Surrogate-model predictions

We ran surrogate r2SCAN+rVV10 on the Fe₂B(101) [I4/mcm]/BaTiO₃(110) [P4mm] interface (remark: this method failed a lab check: work of separation) and found that its separation work is 1.25 J/m2.
We ran surrogate r2SCAN+rVV10 on the TaC(100) [Fm3̄m]/PbBr₂(100) [Pnma] interface (remark: this method failed a lab check: work of separation) and found that its separation work is 0.57 J/m2.
We ran surrogate r2SCAN+rVV10 on the YbHg(100) [Pm3̄m]/FeSn(202̄1) [P6/mmm] interface and found that its separation work is 1.93 J/m2.
We ran surrogate r2SCAN+rVV10 on Pt(001) on Al-ended Ta2AlC(0001) (211 MAX structure) (remark: this method has passed no lab check, and failed one on pairs that react) and found that its ideal work of separation (W_sep) is 5.81 J/m2.
When the Ir₃Ge₇(110) [Im3̄m]/ZnSnAs₂(110) [I4̄2d] interface is calculated with surrogate r2SCAN+rVV10 (remark: this method failed a lab check: work of separation), the separation work is 1.79 J/m2.
We ran surrogate r2SCAN+rVV10 on the Ca(111)/V-terminated VB₂(0001) interface (remark: this method has passed no lab check, and failed one on pairs that react) and found that its ideal work of separation (W_sep) is 2.13 J/m2.
When the Sc₃InN(110) [Pm3̄m]/MgF₂(110) [P4₂/mnm] interface is calculated with surrogate r2SCAN+rVV10 (remark: this method failed a lab check: work of separation), the separation work is 1.11 J/m2.
When the PtIn₂(111) [Fm3̄m]/AgInO₂(011̄2) [R3̄m] interface is calculated with surrogate r2SCAN+rVV10 (remark: this method failed a lab check: work of separation), the separation work is 1.02 J/m2.